Machine-learning estimates:

We ran ML-HSE on monoclinic AlK<sub>2</sub>Na<sub>3</sub>O<sub>4</sub> in No. 14 and found that its estimated VBM–CBM gap is 4.35 eV.
We ran ML-HSE on HoOBr in P4/nmm (remark: 4f levels left out) and found that its estimated VBM–CBM gap is 5.69 eV.
When orthorhombic NiRh<sub>3</sub>V<sub>2</sub> in No. 65 is calculated with ML-HSE, the estimated VBM–CBM gap is 0.00 eV.
When triclinic AsHgO<sub>24</sub>Rb<sub>8</sub>ReSrW<sub>4</sub> in No. 1 is calculated with ML-GW (G0W0@r2SCAN), the estimated VBM–CBM gap is 5.53 eV.
When monoclinic Ag<sub>2</sub>H<sub>5</sub>N<sub>3</sub>O<sub>4</sub>Sn<sub>10</sub> in No. 9 is calculated with ML-HSE, the estimated VBM–CBM gap is 1.36 eV.
We ran ML-HSE on orthorhombic IrSi<sub>2</sub>Y<sub>3</sub> in No. 62 and found that its estimated VBM–CBM gap is 0.00 eV.
We ran ML-HSE on rhombohedral B<sub>12</sub>Ga<sub>3</sub>Na<sub>2</sub> in No. 160 and found that its estimated VBM–CBM gap is 0.00 eV.
When Pb2In2O5 in C2/m is calculated with ML-HSE, the estimated VBM–CBM gap is 2.45 eV.
When orthorhombic CdCs<sub>2</sub>S<sub>4</sub>Ti in No. 70 is calculated with ML-HSEsol, the estimated VBM–CBM gap is 3.43 eV.
We ran ML-HSE on orthorhombic Ca<sub>8</sub>Mn<sub>2</sub>O<sub>22</sub>SiTi<sub>5</sub> in No. 43 and found that its estimated VBM–CBM gap is 2.66 eV.
When monoclinic Mg<sub>3</sub>Ni<sub>3</sub>Np<sub>5</sub>O<sub>30</sub>Sb<sub>3</sub>W<sub>2</sub> in No. 14 is calculated with ML-HSE, the estimated VBM–CBM gap is 2.63 eV.
When trigonal HfO<sub>5</sub>Sr<sub>3</sub> in No. 152 is calculated with ML-HSE, the estimated VBM–CBM gap is 4.94 eV.
We ran ML-HSE on triclinic F<sub>2</sub>LaO<sub>4</sub>SrTa in No. 2 and found that its estimated VBM–CBM gap is 6.05 eV.
We ran ML-HSE on rhombohedral BaFr<sub>3</sub>Na<sub>7</sub>Sb<sub>4</sub> in No. 160 and found that its estimated VBM–CBM gap is 1.12 eV.
We ran ML-HSE on monoclinic Fe<sub>2</sub>MgNiO<sub>13</sub>Te<sub>4</sub> in No. 15 and found that its estimated VBM–CBM gap is 3.21 eV.
We ran ML-HSE on trigonal IrO<sub>9</sub>Sr<sub>3</sub>Y<sub>2</sub> in No. 164 and found that its estimated VBM–CBM gap is 1.79 eV.